Estimates from a network trained on simulations (not first-principles results):

ML-HSE06+SOC predicts that an In0.0625Al0.5Ga0.4375As/GaP heterostructure, coherently strained to (001)-oriented InSb (remark: this method failed a lab check) has a hole barrier from the first layer into the second of -0.10 eV.
ML-HSE06+SOC gives an InxGa1−xP (x = 0.75)/InxGa1−xAs (x = 0.25) heterostructure, coherently strained to (001)-oriented In0.75Al0.25As (remark: this method failed a lab check) a hole barrier from the first layer into the second of -0.41 eV.
ML-HSE06+SOC predicts that an In0.5Al0.125Ga0.375P/Al0.875Ga0.125As0.25Sb0.75 heterostructure, coherently strained to (001)-oriented GaAs0.5625P0.4375 (remark: this method failed a lab check) has a hole barrier from the first layer into the second of -1.14 eV.
ML-HSE06+SOC predicts that an In0.6875Ga0.3125As0.5P0.5/Zn0.125Cd0.25Mg0.625Se heterostructure, coherently strained to (001)-oriented AlP (remark: this method failed a lab check) has a hole barrier from the first layer into the second of 1.24 eV.
ML-HSE06+SOC predicts that a GaAs1−xSbx (x = 0.8125)/AlAs heterostructure, coherently strained to (110)-oriented InP (remark: this method failed a lab check) has a hole barrier from the first layer into the second of 1.21 eV.
ML-HSE06+SOC predicts that Al0.6875Ga0.3125As0.5P0.5/In0.125Ga0.875P on GaP(001) (remark: this method failed a lab check) has a hole barrier from the first layer into the second of -0.08 eV.
ML-HSE06+SOC predicts that an InxGa1−xP (x = 0.5)/Zn0.375Cd0.625S0.9375Se0.0625 heterostructure, coherently strained to (001)-oriented AlAs (remark: this method failed a lab check) has a hole barrier from the first layer into the second of 0.89 eV.
ML-HSE06+SOC predicts that Cd0.5625Mg0.4375Se0.6875Te0.3125/Al0.625Ga0.375As0.3125Sb0.6875 on InAs(110) (remark: this method failed a lab check) has a hole barrier from the first layer into the second of -1.15 eV.
ML-HSE06+SOC predicts that an In0.625Ga0.375As0.9375P0.0625/In0.8125Ga0.1875As0.375P0.625 heterostructure, coherently strained to (001)-oriented InP (remark: this method failed a lab check) has a hole barrier from the first layer into the second of 0.24 eV.
ML-HSE06+SOC predicts that an InAs1−xPx (x = 0.75)/InxAl1−xP (x = 0.75) heterostructure, coherently strained to (001)-oriented GaAs (remark: this method failed a lab check) has a hole barrier from the first layer into the second of 0.41 eV.
ML-HSE06+SOC gives an InxGa1−xAs (x = 0.375)/CdS1−xSex (x = 0.4375) heterostructure, coherently strained to (001)-oriented InP (remark: this method failed a lab check) a hole barrier from the first layer into the second of 1.07 eV.
ML-HSE06+SOC predicts that an Al0.5Ga0.5As0.125Sb0.875/InxGa1−xAs (x = 0.8125) heterostructure, coherently strained to (001)-oriented GaSb (remark: this method failed a lab check) has a hole barrier from the first layer into the second of 0.26 eV.
ML-HSE06+SOC gives an InAs/In0.5Ga0.5As0.875Sb0.125 heterostructure, coherently strained to (110)-oriented GaSb (remark: this method failed a lab check) a hole barrier from the first layer into the second of -0.22 eV.
ML-HSE06+SOC predicts that an In0.0625Al0.9375As0.5625Sb0.4375/In0.75Al0.25As0.1875P0.8125 heterostructure, coherently strained to (110)-oriented InAs (remark: this method failed a lab check) has a hole barrier from the first layer into the second of 0.30 eV.
ML-HSE06+SOC predicts that an Al0.125Ga0.875As0.8125P0.1875/Zn0.375Mg0.625S0.5Se0.3125Te0.1875 heterostructure, coherently strained to (110)-oriented GaAs (remark: this method failed a lab check) has a hole barrier from the first layer into the second of 1.07 eV.
ML-HSE06+SOC predicts that a Si0.3125Ge0.59375Sn0.09375/Si0.21875Ge0.6875Sn0.09375 heterostructure, coherently strained to (001)-oriented Si (remark: this method failed a lab check) has a hole barrier from the first layer into the second of -0.09 eV.